Estimated by a model fitted to DFT

| Crystal | Method | Ideal work of separation [J m⁻²] |
|---|---|---|
| TiN(100)/ScPt3(110) junction | ML-r2SCAN+rVV10 | 2.56 |
| Pt(110)/PtCoO2(0001) junction | ML-r2SCAN+rVV10 | 4.85 |